A fitted model's guesses for possibly hypothetical materials (not first-principles results)

We ran ML-r²SCAN on the (010) surface of LaGdO2(O2) (space group Cm) and found that its DFT-r2SCAN adsorption energy of atomic oxygen is 1.64 eV. When the (11-20) surface of Li2PdSiSn (space group R3m) is calculated with ML-RPBE, the ΔE_O (RPBE) is -1.19 eV. When a (11-20)-oriented surface of SrCa4Zn3PdAu (space group R3m, no. 160) is calculated with an ML model of the study of adsorption in HSE06 (starting from r2SCAN's structures), the adsorption energy E_ads of O at the HSE06 level is -2.16 eV. We ran an ML model of the study of adsorption in HSE06 (starting from r2SCAN+rVV10's structures) on a (001)-oriented surface of MgTi4C2O3 (space group Immm, no. 71) and found that its adsorption energy E_ads of O at the HSE06 level is -0.02 eV.